Surrogate-model predictions

Formula; Space group; System; Theory; Remark; Result
rhombohedral LaAlO3; R-3c; nearest-neighbor pair of the O vacancy and Ga at an Al site; ML-predicted HSE06; -; pair binding energy (Ga_Al(0) + v_O(+2) → Ga_Al–v_O(+2)) 0.17 eV
cubic InP; F-43m; complex of Ti on the In site and a C_i interstitial; estimated HSE06; -; neutral binding energy 0.92 eV
rutile GeO2; -; P on O's site next to Se on O's site; ML-HSE06; shallow levels aren't counted; E(0/-1) − E_VBM 2.46 eV
wurtzite ZnO; -; Hf_Zn substitution beside an Al_Zn substitution; estimated HSE06; -; binding energy (positive if they attract) (Al_Zn(+1) + Hf_Zn(+2) → Al_Zn–Hf_Zn(+3)) -0.87 eV
rutile TiO2; -; I on O's site next to interstitial Cu; ML-predicted HSE06; -; defect-pair binding energy for I_O(+3) + Cu_i(+3) → I_O–Cu_i(+6) -0.12 eV
monoclinic HfO2; -; Nb on Hf's site next to W on Hf's site; surrogate HSE06; shallow levels aren't counted; transition level above valence band (+1/0) 3.75 eV
4H-SiC; P63mc; first-neighbour pair formed by a single O interstitial and Zn occupying one C site; ML-estimated HSE06; -; binding energy for all-neutral constituents 1.6 eV
alpha-Al2O3; R-3c; Li_Al-Ta_Al pair; surrogate HSE06; shallow levels aren't counted; distance of the +1/0 level below the conduction band 7.42 eV
tetragonal SrTiO3; -; complex of a La_Ti substitution and Zn replacing a Sr atom; ML-predicted HSE06; -; binding energy associated with La_Ti(+1) + Zn_Sr(+1) → La_Ti–Zn_Sr(+2) 0.7 eV
AlAs; F-43m; interstitial P diffusion, zinc-blende, charge +1; ML-predicted r2SCAN; -; long-range migration barrier 0.91 eV
ZrN; Fm-3m; Ga migration by the vacancy mechanism, rock-salt, on Zr's site, paired with a vacancy of Zr; surrogate r2SCAN; -; activation energy for migration 3.66 eV
orthorhombic Si2N2O; -; Te substituting for N paired with Na substituting for Si at nearest-neighbour distance; ML-HSE06; shallow levels aren't counted; ε(+1/0) measured down from the conduction band edge 5.06 eV
β-Ga2O3; -; Se at a site normally held by O paired with the Be interstitial at nearest-neighbour distance; surrogate HSE06; -; binding energy (positive if they attract) (Se_O(0) + Be_i(0) → Se_O–Be_i(0)) 0.19 eV
hexagonal La2O3; -; complex formed by vanadium at an interstitial site and La-site B; ML-estimated HSE06 hybrid DFT; -; binding energy (> 0 is attractive) for Fermi level at the conduction band minimum 1.73 eV
alpha-GaN; -; O_N substitutional defect and substitutional Nb on the Ga site on neighbouring sites; ML-HSE06; -; binding energy of the pair in charge state +1 0.29 eV
crystalline InGaZnO4, with Ga and Zn ordered in rows; -; Al on Zn's site next to Ti on Ga's site; surrogate HSE06; -; complex binding energy, Al_Zn(+1) + Ti_Ga(+1) → Al_Zn–Ti_Ga(+2) -0.28 eV
α-quartz SiO2; P3221; F-on-O substitution directly beside the Fe_i defect; ML-predicted HSE06; -; binding energy, neutral complex from neutral partners 1.59 eV
wurtzite AlN; P63mc; nearest-neighbour configuration of substitutional Ti on the Al site and the Na_Al substitutional defect; estimated HSE06; -; binding energy (attraction positive) for Na_Al(0) + Ti_Al(+1) → Na_Al–Ti_Al(+1) 0.5 eV
Y2O3; Ia-3; Si migration by the vacancy mechanism, bixbyite, on O's site, paired with a vacancy of O, charge 0; ML-estimated r2SCAN; -; migration enthalpy 2.47 eV
HfZrO4; Pc; C-on-O substitution directly beside Co at an interstitial site, an ordered alloy; ML-HSE06; -; binding energy (positive if they attract) (C_O(+4) + Co_i(+1) → C_O–Co_i(+5)) 0 eV
zinc-blende ZnSe; -; Ba on Zn's site next to Ge on Zn's site; ML-estimated HSE06; -; charge-neutral pair binding energy 0.23 eV
monoclinic ZrO2; -; complex of the C_O substitutional defect and one W atom in place of a host Zr atom at nearest-neighbour separation; ML-HSE06; -; binding energy of the complex formed via C_O(-2) + W_Zr(+1) → C_O–W_Zr(-1) 1.72 eV
zinc-blende SiGe; -; one Be atom in place of a host Ge atom adjacent to substitutional B on the Si site, an ordered alloy; ML-predicted HSE06; -; Fermi-level-dependent binding energy at the valence band's top -0.61 eV
diamond cubic Si; -; vacant Si site with a single Be interstitial as its nearest neighbour; estimated HSE06; shallow levels aren't counted; energy of the +1/0 transition above the valence band top 0.35 eV